Estimates, from a fitted model

For each compound: ML-estimated Young's modulus [GPa]; ML-estimated atomic volume [Å³]
Fe0.77Ge2Ir0.23, 190 14.86
Ta0.99Zr0.01C0.98, 509 11.01
Ta0.37Fe0.63, 280 13.30